Calculated results with some random noise added

| Formula | Space group | System | Functional | Remark | Result |
|---|---|---|---|---|---|
| BN | F-43m | vacancy of N next to interstitial H | approximate HSE06 | v_N–H_i can rearrange into a lower defect; v_N can rearrange into a lower defect | binding energy (positive if they attract) (v_N(+1) + H_i(-1) → v_N–H_i(0)) 4.26 eV |
| ordered Hf0.5Zr0.5O2 | Pc | Ga_Hf-Al_Zr complex, modeled as an ordered alloy | approximate HSE06 | the host may rearrange around Al_Zr–Ga_Hf(0) | binding energy (positive if they attract) (Al_Zr(0) + Ga_Hf(0) → Al_Zr–Ga_Hf(0)) 1.34 eV |
| wurtzite zinc oxide | - | Na_Zn-In_Zn complex | approximate HSE06 | a level of Na_Zn may be missing | binding energy (positive if they attract) (Fermi level at mid-gap) 0.64 eV |
| 2H-molybdenum disulfide | P63/mmc | V_Mo-Re_Mo complex | approximate HSE06 | the donor level of Re_Mo is probably too deep; v_Mo(-3) may not be converged | binding energy (positive if they attract) (Fermi level at the conduction band's bottom) 0.84 eV |